Estimates, from a fitted model

# ML-estimated Debye temperature [K]; ML-estimated rigidity modulus [gigapascals]; ML-estimated total thermal conductivity [W/(m K)]; ML-estimated modulus of elasticity [gigapascals]
Ag0.92Zn0.08 = 220 30.0 228 80
Ba2Zn2Ti2Cr7Sn2O22 = 497 79 2.31 200
TlNiH3 = 230 22.9 25.0 60
Be2Si0.9Ge0.1O4 = 908 100 15.2 250
BaCo2 = 169 16.2 8.3 43
MnAlNi4 = 432 71 32.1 190
Mo0.29Re0.71 = 357 133 20.0 360
La3In3Ni2B2 = 259 40.5 14.0 110
InSnPd = 232 33.8 44.2 90
TiSi4FeHf2Pd3 = 390 90 3.67 230
Ca2ZnSb2 = 255 24.6 1.44 61
CeCr4Al8 = 468 71 5.7 170
Al9Ni2Zr = 501 69 21.1 180
Sc0.86Cs0.14SbO3 = 328 31.0 2.27 80
PrSmCr2O8 = 385 43.2 2.79 120
YTi6Sn6 = 372 63 6.0 160